Predictions of a model fitted to DFT for materials that may not exist (not calculations)

We ran ML-BEEF-vdW, on RPBE's structures on the (101) surface of Sc2Ti2Sn2N (space group I4/mmm) and found that its adsorption energy of O by BEEF-vdW is -2.97 eV. When VTe3 (010) (space group Cmcm, no. 63) is calculated with an ML model of the study of adsorption in HSE06 (starting from r²SCAN's structures), the adsorption energy of H by HSE06 is 0.58 eV. When the (110) surface of Ni2P (dinickel phosphide) (space group Pnnm, no. 58) is calculated with ML-RPBE, the adsorption energy of H by RPBE is -0.18 eV. We ran ML-BEEF-vdW, on RPBE's structures on MnAu6In (110) (space group C2/m, no. 12) and found that its adsorption energy of CO by BEEF-vdW is -0.31 eV. When SrPd3Pb2 (100) (space group C2/m, no. 12) is calculated with ML-r2SCAN, the adsorption energy of H by r2SCAN is -0.32 eV. When Pr2Hf3MgZr3N5 (0001) (space group R3c, no. 161) is calculated with ML-r2SCAN, the adsorption energy of H by r2SCAN is -1.30 eV. We ran an ML model of the study of adsorption in HSE06+D4 (starting from r²SCAN's structures) on KLiMgTe2 (112) (space group I-4m2, no. 119) and found that its adsorption energy of CO by HSE06+D4 is -0.45 eV. We ran an ML model of the study of adsorption in HSE06+D4 (starting from r²SCAN+rVV10's structures) on CuZn4AlS6 (10-3) (space group P2_1, no. 4) and found that its adsorption energy of CO by HSE06+D4 is -0.75 eV. We ran ML-RPBE on ZrTa2Ge3 (010) (space group Immm, no. 71) and found that its adsorption energy of O by RPBE is -1.01 eV. We ran ML-RPBE on Th3Ni3Bi4 (10-11) (space group R3m, no. 160) and found that its adsorption energy of O by RPBE is -1.77 eV. When La4V2O11 (021) (space group P2_1/c, no. 14) is calculated with an ML model of the study of adsorption in HSE06+D4 (starting from r²SCAN+rVV10's structures), the adsorption energy of CO by HSE06+D4 is -0.49 eV. We ran ML-RPBE on AlGa3Bi3SbO13 (001) (space group P2_1/c, no. 14) and found that its adsorption energy of O by RPBE is 3.07 eV.